Compound	Functional	Interfacial energy γ [J/m^2]
V₂C/InGaP₂(001) metal-semiconductor junction	ML-DFT-r2SCAN	0.88
W₅Si₃/Si(110) metal-semiconductor junction, with segregated Er	ML-DFT-r2SCAN	0.82